Machine-learning estimates, not calculations

Q: What does ML-estimated r2SCAN+rVV10 give for LaTe (100) covered by Zr3Al3C5 (0001)?
A: The ideal work of separation is 1.55 J/m2.

Task: estimate the ML-estimated r2SCAN+rVV10 result for Cu2CdGeTe4 (001) covered by FePt (001) (remark: this method failed a lab check: work of separation).
Answer: ideal work of separation 2.5 J/m2

Task: estimate the ML-estimated r2SCAN+rVV10 result for Bi2O2Te (112) covered by Rh (111) (remark: this method failed a lab check: work of separation).
Answer: ideal work of separation 1.85 J/m2

Q: What does ML-estimated r2SCAN+rVV10 give for Pnma ThSe2(100) on F-43m AlSb(110)?
A: The ideal work of separation is 0.45 J/m2.

Q: What does ML-estimated r2SCAN+rVV10 give for BaSb2O6 (11-20) covered by Hf3AlN (010) (remark: this method failed a lab check: work of separation)?
A: The ideal work of separation is 4.21 J/m2.

Task: estimate the ML-estimated r2SCAN+rVV10 result for ZrSi (111) covered by Ru5Si3 (010).
Answer: ideal work of separation 3.76 J/m2

Task: estimate the ML-estimated r2SCAN+rVV10 result for Ir(111) on MgF2(101) (rutile structure) (remark: this method failed a lab check: a work of adhesion's change between two substrates).
Answer: ideal work of separation 0.6 J/m2

Task: estimate the ML-estimated r2SCAN+rVV10 result for Ni2In3 (0001) covered by Ti5Al2C3 (0001).
Answer: ideal work of separation 3.17 J/m2

Q: What does ML-estimated r2SCAN+rVV10 give for Pm-3m VIr3(111) on Fm-3m Rb2S(111) (remark: this method failed a lab check: work of separation)?
A: The ideal work of separation is 0.8 J/m2.

Q: What does ML-estimated r2SCAN+rVV10 give for Bi (01-12) covered by PrH2 (111)?
A: The ideal work of separation is 1.07 J/m2.

Q: What does ML-estimated r2SCAN+rVV10 give for Tl2O (0001) covered by TaNi3 (010) (remark: this method failed a lab check: work of separation)?
A: The ideal work of separation is 1.79 J/m2.

Task: estimate the ML-estimated r2SCAN+rVV10 result for β-Co (111) covered by YCu5 (0001).
Answer: ideal work of separation 3.68 J/m2

Task: estimate the ML-estimated r2SCAN+rVV10 result for Cd (0001) on top of anti-rutile-structured Ti2N (111) (remark: this method has passed no lab check, and failed one on pairs that react).
Answer: ideal work of separation 1.71 J/m2

Q: What does ML-estimated r2SCAN+rVV10 give for AgGaSe2 (101) covered by Yb3Si5 (10-11) (remark: this method failed a lab check: work of separation)?
A: The ideal work of separation is 1.48 J/m2.

Task: estimate the ML-estimated r2SCAN+rVV10 result for La2TiO5 (001) covered by Sb2AsS2 (20-1).
Answer: ideal work of separation 0.73 J/m2

Task: estimate the ML-estimated r2SCAN+rVV10 result for PrMg (111) covered by TiSi2 (010) [Fddd].
Answer: ideal work of separation 2.61 J/m2

Task: estimate the ML-estimated r2SCAN+rVV10 result for KF (100) covered by BaB2Se6 (001).
Answer: ideal work of separation 0.21 J/m2

Task: estimate the ML-estimated r2SCAN+rVV10 result for I41md NbAs(101) on R-3m NaYS2(0001) (remark: this method failed a lab check: work of separation).
Answer: ideal work of separation 0.32 J/m2

Q: What does ML-estimated r2SCAN+rVV10 give for Sc2Te3 (001) covered by NiAs (10-10) (remark: this method failed a lab check: work of separation)?
A: The ideal work of separation is 0.52 J/m2.

Q: What does ML-estimated r2SCAN+rVV10 give for AlO2H (100) covered by Pt3Si (11-1) (remark: this method failed a lab check: work of separation)?
A: The ideal work of separation is 0.47 J/m2.

Task: estimate the ML-estimated r2SCAN+rVV10 result for HoTe (100) covered by YPt2 (100).
Answer: ideal work of separation 2 J/m2

Task: estimate the ML-estimated r2SCAN+rVV10 result for FeBO3 (10-11) covered by AlTaO4 (010).
Answer: ideal work of separation 1.63 J/m2

Q: What does ML-estimated r2SCAN+rVV10 give for K2O (111) covered by hexagonal YSi2 (11-20) (remark: this method failed a lab check: work of separation)?
A: The ideal work of separation is 0.37 J/m2.

Q: What does ML-estimated r2SCAN+rVV10 give for Ir(001) on Mo-ended SrMoO3(001) (cubic perovskite structure) (remark: this method has passed no lab check, and failed one on pairs that react)?
A: The ideal work of separation is 3.17 J/m2.

Q: What does ML-estimated r2SCAN+rVV10 give for CdCl2 (0001) covered by WSe2 (0001)?
A: The ideal work of separation is 0.23 J/m2.

Q: What does ML-estimated r2SCAN+rVV10 give for Co2MnGa (111) covered by Co2FeAl (100)?
A: The ideal work of separation is 5.01 J/m2.

Task: estimate the ML-estimated r2SCAN+rVV10 result for MgF2 (100) covered by Be (10-10) (remark: this method failed a lab check: work of separation).
Answer: ideal work of separation 0.58 J/m2

Task: estimate the ML-estimated r2SCAN+rVV10 result for K (111) covered by Y4C5 (110).
Answer: ideal work of separation 0.74 J/m2

Task: estimate the ML-estimated r2SCAN+rVV10 result for LiF (100) covered by NaI (100).
Answer: ideal work of separation 0.23 J/m2

Task: estimate the ML-estimated r2SCAN+rVV10 result for GaSb (100) covered by VN (100) (remark: this method failed a lab check: work of separation).
Answer: ideal work of separation 0.78 J/m2

Q: What does ML-estimated r2SCAN+rVV10 give for FeCo (110) covered by TiAlN2 (001) [rock salt (100)]?
A: The ideal work of separation is 3.02 J/m2.

Q: What does ML-estimated r2SCAN+rVV10 give for Cs2TeCl6 (111) covered by TaSi2 (0001) (remark: this method failed a lab check: work of separation)?
A: The ideal work of separation is 0.69 J/m2.